Approximate values from a learned model (not simulated directly).

formula; symmetry; system; functional; remark; result
interface between ScCu2Ga and CdSe (10-10); -; -; ML-r²SCAN; -; energy per unit interface area -0.74 J m-2
MgCo4B; No. 191; -; ML-r²SCAN, quasi-harmonic to first order; -; α_V/3 at 300 K (r2SCAN) 11.8 ppm/K
Pd5B2 on Si(111), with segregated Pt; -; -; ML-r²SCAN; -; energy per unit interface area -0.42 J m-2
VCoRhGa; I-4m2; -; ML-r²SCAN; -; estimated electronic band gap 0.00 eV
SrMgSn2O6; No. 31; neutral vacant Mg site (Va_Mg), Mg-rich; ML-r²SCAN; -; E_f 9.64 eV
amorphous SiO2/HfO2 with an oxide layer of Sn; -; -; ML-r²SCAN; "a learned potential made the glass; this method failed a lab check; the HfO2 is largely crystalline"; threshold voltage shift -0.016 V
a-Si0.69Al0.31OxNy (N/(N+O) = 0.8); -; -; ML-r²SCAN+rVV10; a learned potential made the glass; Young's modulus of elasticity 224 GPa
LaOs4V4; P42/n; -; ML-r²SCAN; -; ħω_p 2.26 eV
Rb3Y2ScSe3S3; C2/m; -; ML-r²SCAN; -; bulk modulus B_0 42.7 GPa
monolayer SnSe on Au(111); -; -; ML-r²SCAN+rVV10 with HSE06 band edges; this method failed a lab check; n-type barrier height 1.02 eV
Ba8Ce3CdN10; P63/mmc; -; ML-r²SCAN; -; high-frequency dielectric constant 8.2
GaAsO3; R-3; -; ML-r²SCAN+rVV10; without LO-TO splitting; highest phonon wavenumber at q = 0 (without LO–TO splitting) 786 cm⁻¹
MgBeS2; No. 122; (101) face, from the bulk band edges; ML-HSE06; -; ionization potential (IP) 7.08 eV
Na2CoN; No. 164; -; ML-HSE06; -; high-frequency dielectric constant 6.40
SrZrxSn1−xO3 (x = 0.25)/KTaO3 interface (substrate: LSAT(001)); -; -; an ML model of a dielectric-dependent hybrid with spin–orbit coupling; this method failed a lab check; valence band offset E_v(SrZr0.25Sn0.75O3) − E_v(KTaO3) -0.28 eV
InxGa1−xP (x = 0.375)/InxGa1−xP (x = 0.5625) interface (substrate: GaAs(001)); -; -; ML-HSE06 with spin–orbit coupling; this method failed a lab check; valence band offset E_v(In0.375Ga0.625P) − E_v(In0.5625Ga0.4375P) 0.01 eV
La3Sn; No. 86; (101) face; ML-r²SCAN; -; E_surf 0.83 J m-2
a-Ga27Se39Te34; -; -; ML-r²SCAN+rVV10; a learned potential made the glass; Young's modulus of elasticity 24.5 GPa
tetragonal CuGaS2 (110) with a cubic SrTiO3 (110) overlayer, fit 2; -; -; ML-r²SCAN+rVV10 with HSE06 band edges; -; valence band offset E_v(SrTiO3) − E_v(CuGaS2) -2.45 eV
a-Ta0.46Te0.31Hf0.23O2.23; -; -; ML-r²SCAN; a learned potential made the glass; static relative permittivity 18.2
RaCu15Mg8Sn8Se32; No. 3; -; ML-HSEsol; -; estimated electronic band gap 0.00 eV
a-Al2O3 with an Au3Sr overlayer; -; -; ML-r²SCAN; "a learned potential made the glass; this method failed a lab check"; effective gate work function φ_m,eff 3.59 eV
VNi3 on Ge(111); -; -; ML-r²SCAN with HSE06 band edges; this method failed a lab check; n-type barrier height 0.60 eV
MgHg2ZnTe4; No. 82; N atom occupying a Te lattice site (N_Te); ML-HSE06; further charges may be stable; acceptor level (0/-1) above E_v 0.04 eV
amorphous In66Zn20Ti10As4 oxide; -; -; ML-r²SCAN+rVV10; a learned potential made the glass; volumetric mass density 6.34 g/cc
Ta4N3; I4/mmm; -; ML-r²SCAN; -; average linear thermal expansivity at T = 300 K 5.6 ppm/K
a-Hf82N18 (2.510 g/cm3); -; -; ML-r²SCAN+rVV10; a learned potential made the glass; formation energy -0.42 eV/atom
zinc titanium nitride; No. 216; Zn self-interstitial (Zn_i); ML-DD-RSH-CAM; further charges may be stable; donor level (+1/0) above E_v 2.74 eV
K (110) deposited on Pd-terminated PdCoO2 (0001); -; -; ML-r²SCAN+rVV10; this method failed a lab check; reversible work per unit area to separate the interface into two free surfaces 2.12 J m-2
Nb4Sn2CN; No. 164; (10-12) face; ML-r²SCAN; -; sulfur adsorption energy calculated with the r²SCAN functional -2.60 eV
Pm-3m KMgF3(100) on P63/mmc Os(10-11); -; -; ML-r²SCAN+rVV10; this method failed a lab check; work per unit area to separate the interface into two free surfaces 0.87 J m-2
hexagonal NiSb (10-10) deposited on cubic Sc4C3 (100); -; -; ML-r²SCAN+rVV10; this method failed a lab check; work per unit area to separate the interface into two free surfaces 1.99 J m-2